Formula & Space group & Case & Method & Remark & Result \\
\hline
Ga₅Zn₈Ag & I4̄ & - & ML-r2SCAN & - & bulk modulus K 75 GPa \\
PdCu₂Br₈ & C2/m & - & ML-r²SCAN+U & - & average electron effective mass 1.86 m₀ \\
Os₂MnO₆ & Pbcn & - & ML-HSE06 & without LO-TO splitting & highest optical phonon frequency at Γ 803 cm-1 \\
Zr₂TmGe₃ & Cmcm & (010) slab & ML-r2SCAN & - & work function 3.17 eV \\
AlYSe₃ & P2₁/c & - & ML-r²SCAN+rVV10 & - & average electron effective mass 1.22 m₀ \\
ErSb (100)/La₂O₂Se (011̄1) interface & - & - & ML-r²SCAN+rVV10 with HSE06 band edges & this method failed a lab check; 4f levels left out & electron barrier height 1.18 eV \\
YSi (001) deposited on ScPO₄ (110) & - & - & ML-r²SCAN+rVV10 & this method failed a lab check & work of separation (WoS) 0.92 J m-2 \\
Mg3Al14O24 & Cm & Sc on Mg's site & ML-HSE06 & further charges may be stable & (+/0) defect level above the top of the valence band 5.91 eV \\
amorphous Al60Mg23Mo17 oxide & - & - & ML-r²SCAN+rVV10 & a learned potential made the glass & material density 3.78 g/cm³ \\
Sr3Hf2TiO9 & P63/mmc & - & ML-r²SCAN+U and HSE06 & - & clamped-ion dielectric permittivity ε(∞) 4.10 \\
Ni-Ga-P metallic glass (29 at.% Ga and 5 at.% P, balance Ni) & - & - & ML-r2SCAN & a learned potential made the glass & material density 8.46 g/cm³ \\
AlCd₂CuSe₄ & I4̄2m & - & ML-DD-r²SCANH & - & predicted Eg 1.85 eV \\
W₃MoLi₂Fr₆Br₂₄ & P2₁/m & (101) slab & ML-r²SCAN+U+rVV10 & - & specific surface energy 0.20 J m-2 \\
amorphous SiO₂/HfO₂ stack with an oxide layer whose cations are 50% lithium and 50% cerium at a combined areal density of 10.9×10¹⁴ cm⁻² & - & - & ML-r2SCAN & a learned potential made the glass; this method failed a lab check; the HfO2 is largely crystalline & gate threshold voltage shift -0.724 V \\
TaB₂ (0001)/BAs (100) interface, coincidence cell 2 & - & - & ML-r²SCAN+rVV10 with HSE06 band edges & this method failed a lab check & electron barrier height 1.35 eV \\
Zr₂AlNi₂N₅ & I4/mmm & neutral nitrogen vacancy (VN), nitrogen chemical potential at its upper limit & ML-r2SCAN & - & energy of formation 0.51 eV \\
rhombohedral BaTiO₃ (112̄0) deposited on MgAl₂O₄ (110) & - & - & ML-r²SCAN+rVV10 & this method failed a lab check & work of separation (WoS) 2.82 J m-2 \\
GeBiRuO₇ & P1̄ & - & ML-r2SCAN & - & predicted Eg 0.26 eV \\
Ti₃Pt₅ deposited on InP (001) & - & - & ML-r²SCAN with HSE06 band edges & this method failed a lab check & electron barrier height 0.37 eV \\
InAlAs (62.5% In)/InGaAs (50% In) heterojunction on a (001) InP substrate & - & - & ML-HSE06 + spin-orbit coupling & this method failed a lab check & conduction-band offset (In₀.₅Ga₀.₅As minus In₀.₆₂₅Al₀.₃₇₅As) -0.33 eV \\
amorphous aluminum strontium oxide (Al₀.₆₄Sr₀.₃₆O₁.₃₂) & - & - & ML-r²SCAN+rVV10 & a learned potential made the glass & material density 3.57 g/cm³ \\
R-3m PdCoO2(01-12) on Fm-3m PbS(100) & - & - & ML-r²SCAN+rVV10 with HSE06 band edges & this method failed a lab check & electron barrier height -0.03 eV \\
Ca2HF7 & C2/m & - & ML-r²SCAN+rVV10 & without LO-TO splitting & highest optical phonon frequency at Γ 2514 cm-1 \\
MgPb₂Se₃ & P3̄1c & - & ML-r2SCAN & - & clamped-ion permittivity ε∞ computed with the r2SCAN functional 11.6 \\